Estimated by a model fitted to DFT

crystal, functional, remark, work per unit area to separate the interface into two free surfaces [J/m^2]
Ge4As2Te7(0001) covered by Hf2Te(001), ML-predicted r²SCAN+rVV10, this method failed a lab check: work of separation, 0.8
P6/mmm YGa2(0001) on P-6m2 LiPd(0001), ML-predicted r²SCAN+rVV10, -, 3.4
FeGa3(111) covered by NbGe2(0001), ML-predicted r²SCAN+rVV10, this method failed a lab check: work of separation, 2.4
I4/mcm Ta2B(101) on Pna21 ZnCl2(100), ML-predicted r²SCAN+rVV10, this method failed a lab check: work of separation, 2